Estimates, from a fitted model

For each compound: ML-estimated band gap [eV]; ML-estimated room-temperature thermal conductivity [W/(m K)]; ML-estimated mean atomic volume [Å³]; ML-estimated energy of formation [eV per atom]
Ce2H0.2O7Ti1.8 = 2.68 2.21 12.31 -3.58
CsZnInTe3 = 1.86 0.70 37.2 -0.75
Ga2SnFeSe6 = 1.52 1.70 25.3 -0.58
Ba1.98Pb0.02CaSO6 = 4.84 2.41 14.21 -2.80
CsAg5S3 = 1.26 0.228 23.0 -0.39
H6PdC4F2N0.8Ag1.2 = 2.94 1.10 11.03 -0.35
In0.9Ga0.1As0.1Sb0.9 = 0.22 3.95 33.0 -0.15
Zn6Cl2O5 = 3.65 5.0 14.96 -1.71
CuIn0.97Ga0.03Te2 (I-42d, tetragonal) = 0.98 4.15 29.5 -0.33
NaBaAsS4 = 2.89 1.15 26.1 -1.16
SrOPH (P3m1) = 2.19 2.51 16.69 -1.60
Zn0.81Cd0.19Se = 2.38 3.84 23.7 -0.83
K3Nb2Ag3S8 (C2/c, monoclinic) = 2.28 0.77 25.9 -0.97
K3In3Ge7Se20 = 2.20 0.68 28.0 -0.62
Te0.04MoSe1.96 = 1.45 24.3 20.2 -0.78
In2CuAgTe4 = 0.91 1.87 31.1 -0.31
Ba4V2MoO12 (R3m, rhombohedral) = 2.92 1.47 15.66 -2.90
La2Mg2Se2O3 = 3.31 3.34 18.25 -2.91
K6TeRe2Cl18 = 1.76 0.63 27.6 -1.46
Li2Al2SiS6 = 4.43 2.65 20.4 -1.31
Mn3ZnSe2Cl4 = 3.44 1.44 23.3 -1.25
Ga8In0.05Sb0.95P7 = 1.88 16.7 21.2 -0.46
Ba2Zn0.96Cd0.04S3 (Pnma) = 3.16 1.12 26.7 -1.96
LiCuAs3O9 (P212121) = 3.25 3.64 11.85 -1.48